Estimates, from a fitted model

Columns: ML-estimated formation enthalpy [eV atom⁻¹]; ML-estimated thermal conductivity [W/(cm K)]; ML-estimated volume per atom [Å³ per atom]
P2PtO6F2: -1.96 0.0415 13.02
Sr0.25Eu0.75Bi2 [Cmcm]: -0.71 0.072 31.7
Gd0.95Y0.05MnO2.968: -2.99 0.0254 11.73
Sn2AgICl4: -0.88 0.00339 28.0
Sc2MgO4: -3.69 0.115 11.70
RhC3: 0.44 0.406 10.46
CSClF3: -1.02 0.0123 17.81
Al9Ni3Mg: -0.38 0.364 15.33